{"compound": "amorphous Zr57Nb32Al11 oxide", "method": "ML-r2SCAN+rVV10", "remark": "a learned potential made the glass", "mass per unit volume [g cm⁻³]": 5.03}
{"compound": "a-Te₀.₅₇Sb₀.₂₅As₀.₁₃Ta₀.₀₅", "method": "ML-r2SCAN+rVV10", "remark": "a learned potential made the glass", "mass per unit volume [g cm⁻³]": 5.82}
{"compound": "Co₀.₄₃B₀.₃₈Fe₀.₁₉ metallic glass", "method": "ML-r²SCAN", "remark": "a learned potential made the glass", "mass per unit volume [g cm⁻³]": 7.53}
{"compound": "Fe₀.₄₄B₀.₃Co₀.₁₇W₀.₀₉ metallic glass", "method": "ML-r²SCAN", "remark": "a learned potential made the glass", "mass per unit volume [g cm⁻³]": 8.99}